Surrogate-model predictions

surrogate r2SCAN+rVV10 predicts that Pnnm Zr2Se(010) on Pnma SrCaSi(100) (remark: this method failed a lab check: work of separation) has an interface separation energy of 1.36 J m-2.

surrogate r2SCAN+rVV10 gives the NiAl (110)–MgWO<sub>4</sub> (−111) (wolframite structure) interface (remark: this method failed a lab check: a work of adhesion's change between two substrates) a work of interfacial separation per unit area of 0.93 J m-2.

surrogate r2SCAN+rVV10 predicts that a film of Nb<sub>3</sub>Te (110) on B<sub>6</sub>As (10-11) (remark: this method failed a lab check: work of separation) has an interface separation energy of 5.15 J m-2.

surrogate r2SCAN+rVV10 predicts that a film of HfRu (100) on SrTiO<sub>3</sub> (110) (remark: this method failed a lab check: work of separation) has an interface separation energy of 2.84 J m-2.